Approximate values from a learned model for real and hypothetical materials (not simulated directly)

ZnSe/In0.375Ga0.625As on GaSb(110) by ML-HSE06 + SOC (remark: this method failed a lab check) → electron barrier from the first layer into the second -0.50 eV